1. trigonal KZr2O2N (P-3m1, no. 164), (01-13) face: ML-r2SCAN work function 2.3 eV
2. amorphous 71.8ZrO2-28.2Bi2O3 (mol%): ML-r2SCAN+rVV10 (remark: a learned potential made the glass) formation energy -2.7 eV/atom
3. a-HfO2–largely disordered IrCr interface, with 2 O/nm² at the interface: ML-r2SCAN (remark: a learned potential made the glass) unrelaxed work of separation 2.9 J/m²
4. orthorhombic Rb3Ti2Br9 (Cmc21, no. 36): ML-r2SCAN+U+rVV10 formation energy -1.7 eV per atom
5. amorphous La0.79Al0.21O0.614N0.59: ML-r2SCAN+rVV10 (remark: a learned potential made the glass) formation energy -2.5 eV/atom
6. trigonal Ca12Hf6Pd5TiO36 (P-3m1, no. 164): ML-r2SCAN formation energy -2.8 eV per atom
7. Mn2TiNbTe4 (P-6m2): ML-HSE06 predicted band gap 0.0 eV
8. a-ZrO2–crystalline NbTaC2 interface, with 7 O/nm² at the interface: ML-r2SCAN (remark: a learned potential made the glass) unrelaxed work of separation 2.9 J/m²
9. orthorhombic MgCN2 (Ibam, no. 72): ML-r2SCAN+rVV10 hole mass 1.4 m_e
10. hexagonal PtSn (P6/mmm, no. 191), (10-11) face: ML-r2SCAN work function 4.6 eV
11. triclinic Ca2Dy3Nb4AlO18 (P1, no. 1): ML-r2SCAN (remark: without LO-TO splitting) highest zone-center phonon 851 cm⁻¹
12. monoclinic Sc2BiAlS6 (P21/m, no. 11): ML-r2SCAN+rVV10 shear modulus 24 GPa